Neural-network predictions for possibly hypothetical materials (not calculations)

* LuCuOs<sub>2</sub>O<sub>8</sub> [P2/c, No. 13], absolute temperature 300 K: ML-r2SCAN tunnelling percent of conductivity 12
* MoP<sub>2</sub> (molybdenum diphosphide) [P-6m2, No. 187], absolute temperature 300 K: ML-r2SCAN tunnelling percent of conductivity 0
* ZnSb2F12 [P-1], at 300 K: ML-r²SCAN+rVV10 tunnelling percent of conductivity 18
* Be<sub>5</sub>Zn<sub>2</sub>CdTe<sub>6</sub>S<sub>2</sub> [P3m1, No. 156], absolute temperature 300 K: ML-r2SCAN tunnelling percent of conductivity 1
* Ba<sub>2</sub>MgAl<sub>2</sub>P<sub>4</sub> [C2/m, No. 12], absolute temperature 300 K: ML-r2SCAN tunnelling percent of conductivity 7
* InGeO3 [P-31m], at 300 K: ML-r2SCAN tunnelling percent of conductivity 1
* Li<sub>3</sub>OsO<sub>4</sub> [P2/c, No. 13], absolute temperature 300 K: ML-r2SCAN tunnelling percent of conductivity 16
* monoclinic SrAlGaSe4 [P2], at T = 300 K: ML-r2SCAN tunnelling percent of conductivity 6
* CoInAsO<sub>6</sub> [P-31c, No. 163], absolute temperature 300 K: ML-r²SCAN+U tunnelling percent of conductivity 3
* Sr2GaF6 [Fm-3m], at 300 K: ML-r2SCAN tunnelling percent of conductivity 30
* ordered MgSiAs<sub>1.5</sub>P<sub>0.5</sub> [C2, No. 5], absolute temperature 300 K: ML-r2SCAN tunnelling percent of conductivity 1
* YAl<sub>3</sub>(BO<sub>3</sub>)<sub>4</sub> (YAB) [P-1, No. 2], absolute temperature 300 K: ML-r2SCAN tunnelling percent of conductivity 6